- amorphous Se19Ge28S53: ML-r²SCAN+D3 (remark: a learned potential made the glass) estimated bandgap without tail states 2.2 eV
- amorphous SiO2/HfO2 with a mixed-oxide dipole layer (75% Ag, 25% Nb): ML-r²SCAN (remark: a learned potential made the glass; this method failed a lab check; the HfO2 is largely crystalline) ΔVt -0.86 V